| Formula | Space group | Case | Method | Result |
|---|---|---|---|---|
| SeBiCuO₄ | P2₁/m, #11 | - | ML-r2SCAN shifted to the HSE06 gap | 589 nm absorption coefficient due to k-conserving transitions 0.0 per μm |
| CaSc2Zn3 | P4/mmm | - | ML-DFT-r2SCAN | volume per atom 20.3 Å³/atom |
| Fr₄Ca₄As₃PO₁₆ | Pmn2₁, #31 | - | ML-r2SCAN+SOC | r²SCAN energy gap with spin-orbit interaction 4.19 eV |
| PdTa2Sb9 | P4/mmm | - | ML-DFT-r2SCAN | interband ε2 at 5 eV 9.7 |
| Zn₀.₃₁₂₅Hg₀.₆₈₇₅Te–MgTe heterointerface, strained to CdTe (110) | - | - | ML-HSE06+SOC | estimated band gap of MgTe 2.90 eV |
| Y₂PdGeO₆ | P2₁/c, #14 | - | ML-r2SCAN+U | vibrational Helmholtz free energy at 200 K 55.0 meV atom⁻¹ |
| Sc₃RhPd₂ | P4/mmm, #123 | - | ML-DFT-r2SCAN | reflectance dip wavelength 433 nm |
| CeGdIn3Pb3O16 | P2/c | (010) surface, from the bulk band edges | ML-DFT-r2SCAN | CBM depth below vacuum 6.06 eV |
| RbAuI₂ | R3̄m, #166 | at 300 K | ML-r2SCAN+rVV10 | percent 4-phonon contribution to τ⁻¹ of heat-carrying phonons 25.2 |
| SrMgU₂O₈ | R3̄m, #166 | - | ML-r2SCAN shifted to the HSE06 gap | long-wavelength index of refraction 2.16 |
| MgCoSi₂O₆ orthopyroxene | - | - | ML-r2SCAN+U | θD 668 K |
| Pu₁₆Sc₁₅NbO₄₈ | P1, #1 | - | ML-DFT-r2SCAN | modulus of elasticity in tension 168 GPa |
| CaPtN | P4₂/mmc, #131 | - | ML-DFT-r2SCAN | volume per atom 16.8 Å³/atom |
| Ba₂CaNiP₂O₉ | P1̄, #2 | - | ML-r2SCAN+U | modulus of elasticity in tension 95 GPa |
| CaCo₂In₇ | I4/mmm, #139 | - | ML-DFT-r2SCAN | single-crystal elastic constant C66 36.1 GPa |
| Sr₂Mn₂Ag | Immm, #71 | - | ML-DFT-r2SCAN | single-crystal elastic constant C44 19.4 GPa |